compound & space group & method & elastic shear modulus [GPa] \\
\hline
Cr4Co2PdRh & P4/m, No. 83 & ML-r2SCAN & 79 \\
La2WMoO6 & C2/m, No. 12 & ML-r2SCAN+U & 50 \\
Sc6Au2ON & Fm-3m, No. 225 & ML-r2SCAN & 79 \\
Ca2PtGe3 & Fmmm, No. 69 & ML-r2SCAN & 40 \\